Approximate values: calculated results with some random noise added.

At the approximate hybrid DFT (HSE06) level, the pairing energy for Fermi level in the middle of the gap (positive if bound) for the complex formed by Al replacing Si and interstitial Cu in α-quartz silicon(IV) oxide (P3₂21) is about 1.42 eV.
Approximate hybrid DFT (HSE06) | N on C's site next to N on C's site in 4H-SiC (P63mc) | pairing energy for (N_C–N_C)⁰ from N_C⁺ + N_C⁺ + 2 e⁻ (positive if bound) | 0.44 eV
In the case of the complex formed by C replacing Si and N replacing O in α-quartz silicon(IV) oxide (P3₂21), the pairing energy for (C_Si–N_O)⁰ from C_Si⁰ + N_O⁰ (positive if bound) from approximate PBE0 is about 0.79 eV.
For the complex formed by Al replacing Hf and Nb replacing Hf in monoclinic hafnium(IV) oxide (P2₁/c), we find the approximate PBE0 pairing energy for (Al_Hf–Nb_Hf)⁻ from Al_Hf⁻ + Nb_Hf⁰ (positive if bound) to be -0.16 eV.
In the case of F on O's site next to F on O's site in cubic Y2O3 (Ia-3), the pairing energy for Fermi level at the conduction band minimum (positive if bound) from approximate hybrid DFT (HSE06) is about -0.48 eV.
The value we adopt for the approximate hybrid DFT (HSE06) pairing energy for Fermi level in the middle of the gap (positive if bound) of the complex formed by Ga replacing Hf and Ti replacing Hf in HfZrO₄ (hafnium zirconate) (Pc, compositionally ordered alloy) is -0.11 eV.
Going by approximate hybrid DFT (HSE06), the pairing energy for Fermi level in the middle of the gap (positive if bound) for Si on Ge's site next to a vacancy of Ge in diamond-cubic Ge (Fd-3m) should be about -0.19 eV.
With exchange and correlation described by approximate hybrid DFT (HSE06), the pairing energy for Fermi level at the host's own trapped hole's level (positive if bound) for the complex formed by Zr replacing La and interstitial O in hexagonal lanthanum sesquioxide (remark: the host may rearrange around O_i(+2)) is -0.3 eV.
Here the pairing energy for (F_O–Oᵢ)⁺ from F_O⁺ + Oᵢ⁰ (positive if bound) for F on O's site next to interstitial O in alpha-Al2O3 (R-3c) (remark: the host may rearrange around F_O–O_i(+1)) is given by approximate PBE0 as about 0.51 eV.
At the approximate hybrid DFT (HSE06) level, the pairing energy for Fermi level in the middle of the gap (positive if bound) for the complex formed by Ge replacing Si and interstitial H in 4H-carborundum is -0.11 eV.
Question: For Mg on Ga's site next to Sc on Ga's site in wurtzite GaN (P63mc), what is the pairing energy for (Mg_Ga–Sc_Ga)⁻ from Mg_Ga⁻ + Sc_Ga⁰ (positive if bound) in approximate hybrid DFT (HSE06)? Answer: about -0.34 eV.
The approximate PBE0 number for the pairing energy for (Be_Ga–Ca_Ga)⁻ from Be_Ga⁰ + Ca_Ga⁻ (positive if bound) of the complex formed by Be replacing Ga and Ca replacing Ga in beta-gallium sesquioxide is about 0.37 eV.
If approximate DFT (r2SCAN) is used for the complex formed by a substitutional N dopant and a substitutional Sn dopant in diamond (carbon), the resulting pairing energy for (N_C–Sn_C)⁻ from N_C⁻ + Sn_C⁰ (positive if bound) is about 2.2 eV.
Density functional theory with approximate hybrid DFT (HSE06) puts the pairing energy for (Li_Be–v_O)⁰ from Li_Be⁻ + v_O⁺ (positive if bound) for the complex formed by Li replacing Be and a missing O atom in wurtzite beryllium monoxide at 1.3 eV.
As for the complex formed by C replacing N and C replacing Si in β-trisilicon tetranitride (remark: C_Si(-4) can rearrange into a lower defect; some electrons of C_Si(-4) may be the host's own; C_Si(-4) may not be converged), the pairing energy for Fermi level at the conduction band minimum (positive if bound) with approximate hybrid DFT (HSE06) comes out at -0.66 eV.
For a system consisting of the complex formed by N replacing O and S replacing O in beta-gallium sesquioxide, the approximate hybrid DFT (HSE06) pairing energy for (N_O–S_O)³⁺ from N_O⁺ + S_O²⁺ (positive if bound) is about 1.62 eV.
Property: pairing energy for Fermi level in the middle of the gap (positive if bound); system: the complex formed by Ga on the As site and O replacing As in zinc-blende gallium monoarsenide (F-43m); approximate hybrid DFT (HSE06) value: about 0.7 eV.
